Surrogate-model predictions

estimated r²SCAN+rVV10 predicts that PtSn2(111) [Fm-3m]/Zr5Al3C(10-11) [P63/mcm] has a work per unit area to separate the interface into two free surfaces of 2.5 J m⁻².
estimated r²SCAN+rVV10 gives Co2Si(101) [Pnma]/Nb3B4(001) [Immm] a work per unit area to separate the interface into two free surfaces of 5 J m⁻².
estimated r²SCAN+rVV10 predicts that MgPd(100) [Pm-3m]/Rh(111) [Fm-3m] has a work per unit area to separate the interface into two free surfaces of 3.5 J m⁻².
estimated r²SCAN+rVV10 gives R-3m KLaTe2(01-12) on Pnma BaCu2Se2(001) a work per unit area to separate the interface into two free surfaces of 0.8 J m⁻².